Estimates only: a machine-learned model predicted what each named method would give, and no value below is a calculation or measurement. Some random noise has been added.

For the first-neighbour pair formed by an interstitial Co atom and Bi occupying one O site in GeO2 (P3121) (remark: all defects neutral), we find the ML-estimated HSE06 pair binding energy to be 3.17 eV.
For a layer of CuAu(101) on a substrate of C54-type TiSi2(111) with a sheet density of 3.0e14 C atoms per cm² sandwiched between them (remark: this method has passed no lab check, and failed one on pairs that react), the ML-estimated r2SCAN+rVV10 relaxed work of separation (impurity left on the energetically preferred surface) is 2.1 J/m2.
When substitutional P on the Si site as a nearest neighbour of the Zr-on-Ge substitution in SiGe, ordered as zinc blende (the real alloy is random) is treated with ML-estimated HSE06, the association energy (energy released on pairing, with all species neutral) is 1.30 eV.
Our ML-estimated HSE06 estimate of the binding energy (separated minus paired, all defects neutral) for the Fe_Ge substitutional defect adjacent to the P-on-Si substitution in SiGe (F-43m) is 1.99 eV.
As for the interface between In(101) and lithium niobate-type LiNbO3(11-20) containing 1/3 ML of Cl (remark: not checked against measurements), the work of adhesion (energy per area to part the interface into relaxed surfaces, leaving the impurity where the energy is lower) with ML-estimated r2SCAN comes out at about 0.6 J/m².
